Compound; Space group; Case; Theory; E_vac − E_VBM [eV]
Na2ZrTiCu2Ni2O8; Immm; (100) surface; ML-r2SCAN+U; 4.18
cubic niobium rhodium oxide (NbRh3O7); P-43m, #215; (100) slab; ML-r2SCAN+rVV10; 5.09